Rough figures, taken from calculations and perturbed at random.

In the approximate HSE06 description of the P_Ge–B_Si center in zinc-blende SiGe (alloy with ordered site occupancy) (remark: B_Si–P_Ge(0) can rearrange into a lower defect; B_Si(-1) can rearrange into a lower defect), the binding energy (positive if they attract) (between neutral defects) is about 1.12 eV.
When a Σ3(111) grain boundary in Cu with C in hole 1 and its roomy atom taken out and S for its tight atom, in a 4-fold cell is treated with approximate r2SCAN (Ansatz, on a learned potential's structure, mesh ang: 32), the segregation energy per defect is about -0.22 eV.
Approximate HSE06 partition energy (inside In0.5Ga0.5As less inside InP) for Se in place of As or P at the interface of In0.5Ga0.5As on InP(001) (1.43×10¹⁴ per cm²): about -0.1 eV.
The electron barrier for Tb on CdSe(000-1) (remark: this method failed a lab check: a barrier's change between two contacts on one III–V crystal; this method failed a lab check: a barrier's change between two nitrides or other such compounds on Si or Ge; 4f levels left out), according to approximate r2SCAN with HSE06 band edges, is about -0.4 eV.
Our approximate r2SCAN+rVV10 with HSE06 band edges estimate of the valence offset (film less substrate) for Fddd RuAl2(101) on Pa-3 SrN2O6(100) is 4.76 eV.
For O-vacancy-assisted migration of O-site Cl in tetragonal SrTiO3 (+3 charge state) (remark: The guest and the vacancy have formal charges of one sign, so they may repel, and be kept together only by the definition), the migration barrier (in all three dimensions) expected from approximate HSE06 is 0.1 eV.
Approximate r²SCAN | the In0.25Ga0.75As/GaAs(001) heterojunction with an interfacial C_As defect (1.56·10¹⁴ at./cm²) | energy relative to the main interface site (in place of As, in the interior of In0.25Ga0.75As) | about 0.02 eV
Based on approximate r²SCAN, the migration barrier (in all three dimensions) for diffusion of interstitial Ga in MgO (+1 charge state) is estimated at 1.03 eV.
The entry for the Sr_Hf–Sc_Hf center in monoclinic HfZrO4 (Pc, No. 7, alloy with ordered site occupancy) records the approximate HSE06 transition level above valence band (0/-1) as about 0.29 eV.
If you need the segregation energy (from the interior of In0.5Ga0.5As) for Sn substituting for Al, Ga or In at the In0.5Al0.5As/In0.5Ga0.5As(001) interface (1.44·10¹⁴ at./cm²), approximate HSE06 gives 0.05 eV.
With approximate HSE06, the segregation energy (from the interior of GaAs) for the GaAs/Ge(001) heterojunction with Cu incorporated interstitially at the interface (1.55·10¹⁴ at./cm²) (remark: another sort of site lies lower) is about -0.27 eV.
Approximate r2SCAN+rVV10 work of separation for CdAs2O6(10-11) covered by LaCd(110) (remark: this method failed a lab check: work of separation): 3.56 J/m².
Within the approximate HSE06 approximation, the segregation energy (from the interior of Si) for Na as an interstitial at the interface of Ge on Si(110) (1.59×10¹⁴ per cm²) takes the value about -0.35 eV.
Question: For Zn in place of Ge at the interface of GaAs on Ge(001) (0.78×10¹⁴ per cm²), what is the segregation energy (from the interior of Ge) in approximate r²SCAN? Answer: about -0.79 eV.
For monolayer GaSe on Pd(110), the unrelaxed work of separation expected from approximate r2SCAN+rVV10 is 1.5 J/m².
Applied to R-3m GeSb2Te4(0001) on F-43m BN(110), approximate r2SCAN+rVV10 with HSE06 band edges gives the valence offset (film less substrate) as 3.2 eV.
